| formula | method | remark | average coordination number of the cations |
|---|---|---|---|
| a-Bi–Ge–Ti–O (28.6 at.% Bi, 7.2 at.% Ge, 2.3 at.% Ti and 61.9 at.% O) | ML-r²SCAN+rVV10 | a learned potential made the glass | 5.1 |